crystal  space group  theory  states at Fermi level [per eV per atom]
trigonal CaAl$_{6}$Bi$_{2}$S$_{3}$N  #147  ML-r2SCAN+rVV10  0.146